Estimates, from a fitted model

For each compound: ML-estimated modulus of elasticity [GPa]; ML-estimated Hill shear modulus [GPa]; ML-estimated bulk modulus [GPa]
Zr6FeSiGe4, 216, 85, 138
HfInCN (Fm-3m, cubic), 241, 99, 179
Ti3Si0.7Ge0.3C2, 325, 137, 176
Sc0.44Yb1.56Si2O7, 194, 69, 155
Dy3Nb0.3Ta0.7O7, 204, 82, 147
Ti6CoSn2, 153, 58, 123
Lu2Ge3O3N4, 191, 74, 149
RuC2, 415, 176, 318
Co2Si2O7 (P4_1, tetragonal), 143, 58, 85
La5Si3Cr (P6_3/mcm, hexagonal), 70, 26.9, 56
Ti0.55V0.45C, 478, 200, 255
Nb3H7Ru3C7 (Fm-3m, cubic), 202, 79, 163
Tm2Cd2O5, 131, 49.4, 135
Ti0.63Cr0.37N0.73, 363, 145, 239
Na0.99Fe0.4Ni0.6O2, 152, 59, 117
Ti2SiC, 296, 122, 179
NdMn0.5Al1.5, 106, 42.2, 77
Ta4.49Ti3.51O0.02, 106, 39.5, 145
DyGaSi, 142, 57, 86
Dy4Ge6N6O9, 159, 63, 123
Hf2GeC0.95Ni0.05, 240, 96, 184
Y2AlSi, 128, 52, 74
Pr2Ti2O7, 218, 82, 169
Co2AuSi4, 191, 72, 166